Surrogate-model predictions

A nearest-neighbor pair of magnesium on the hafnium site and cadmium in place of one hafnium atom in monoclinic HfO2 was studied in estimated HSE06 (remark: shallow levels aren't counted), where its E(+1/0) − E_VBM equals 0.49 eV.
Within estimated HSE06, the Cd_Al-Na_Al complex in alpha-Al2O3 (space group R-3c) (remark: shallow levels aren't counted) is found to have a thermodynamic +2/+1 level above the valence band of 0.29 eV.